Properties predicted by machine learning for known or invented materials (not first-principles results)

According to ML-HSE06 + SOC, the junction between HgMgTe (Hg fraction 0.5) and Zn0.4375Cd0.0625Mg0.5Te on a (001) CdTe substrate (remark: this method failed a lab check) has a hole barrier from the first layer into the second of 0.17 eV.

At the ML-HSE06 + SOC level, Si0.09375Ge0.90625/Si0.8125Ge0.1875 on Ge(001) (remark: this method failed a lab check) shows a hole barrier from the first layer into the second of 0.37 eV.

At the ML-HSE06 + SOC level, Si0.75Ge0.21875Sn0.03125/Si0.5Ge0.5 on GaAs(001) (remark: this method failed a lab check) shows a hole barrier from the first layer into the second of -0.11 eV.

At the ML-HSE06 + SOC level, GaAs0.6875Sb0.3125/Al0.125Ga0.875As0.25P0.75 on AlAs0.9375P0.0625(001) (remark: this method failed a lab check) shows a hole barrier from the first layer into the second of 0.75 eV.

At the ML-HSE06 + SOC level, the junction between AlP and GaAsP (P fraction 0.1875) on a (001) GaP substrate (remark: this method failed a lab check) shows a hole barrier from the first layer into the second of -1.21 eV.

At the ML-HSE06 + SOC level, CdS0.375Te0.625/Zn0.3125Mg0.6875Te on CdTe(001) (remark: this method failed a lab check) shows a hole barrier from the first layer into the second of 0.24 eV.

According to ML-HSE06 + SOC, the junction between ZnSTe (Te fraction 0.1875) and Hg0.5Zn0.5S0.3125Se0.6875 on a (110) GaAs substrate (remark: this method failed a lab check) has a hole barrier from the first layer into the second of -0.18 eV.

At the ML-HSE06 + SOC level, the junction between GaSb and In0.625Al0.375As0.5Sb0.5 on a (001) InP substrate (remark: this method failed a lab check) shows a hole barrier from the first layer into the second of 0.43 eV.

According to ML-HSE06 + SOC, In0.0625Al0.75Ga0.1875N/ZnO on GaN(0001) (remark: this method failed a lab check) has a hole barrier from the first layer into the second of -0.51 eV.

According to ML-HSE06 + SOC, GaAs0.8125P0.1875/GaAs0.6875P0.3125 on GaAs0.5625P0.4375(001) (remark: this method failed a lab check) has a hole barrier from the first layer into the second of 0.08 eV.

At the ML-HSE06 + SOC level, the junction between InAs and InAlSb (In fraction 0.0625) on a (110) InP substrate (remark: this method failed a lab check) shows a hole barrier from the first layer into the second of -0.37 eV.

According to ML-HSE06 + SOC, the junction between InGaAs (In fraction 0.9375) and In0.4375Al0.5625As0.1875P0.8125 on a (001) In0.5Al0.5P substrate (remark: this method failed a lab check) has a hole barrier from the first layer into the second of 0.97 eV.

According to ML-HSE06 + SOC, the junction between Ge and Si0.71875Ge0.15625Sn0.125 on a (001) Si0.75Ge0.25 substrate (remark: this method failed a lab check) has a hole barrier from the first layer into the second of 0.43 eV.

At the ML-HSE06 + SOC level, the junction between In0.375Al0.1875Ga0.4375N and GaN on a (0001) GaN substrate (remark: this method failed a lab check) shows a hole barrier from the first layer into the second of 0.28 eV.

According to ML-HSE06 + SOC, the junction between InAlAs (In fraction 0.875) and In0.625Ga0.375As0.625Sb0.375 on a (001) In0.215Ga0.785As substrate (remark: this method failed a lab check) has a hole barrier from the first layer into the second of -0.51 eV.

According to ML-HSE06 + SOC, the junction between InAlAs (In fraction 0.5) and In0.25Al0.375Ga0.375As0.0625Sb0.9375 on a (001) In0.125Al0.875Sb substrate (remark: this method failed a lab check) has a hole barrier from the first layer into the second of -0.44 eV.